* Fm-3m Pt(111) on Pm-3m CoGa(111): ML-r2SCAN+rVV10 (remark: this method failed a lab check) work of separation 4.20 J m⁻²